Rough figures, taken from calculations and perturbed at random

Calculations on the nearest-neighbour configuration of substitutional C on the O site and the H interstitial in monoclinic HfO2 with approximate HSE06 (remark: C_O–H_i(+7) may not be converged; the host may rearrange around C_O(+6); C_O(+6) may not be converged) yield a stabilization energy of the pair in C_O(+6) + H_i(+1) → C_O–H_i(+7) of -1.84 eV.
Calculations on a complex of a C_Si substitution and interstitial K in quartz (SiO2) [P3221] with approximate HSE06 yield an energy gain upon C_Si(+1) + K_i(+1) → C_Si–K_i(+2) of 0.33 eV.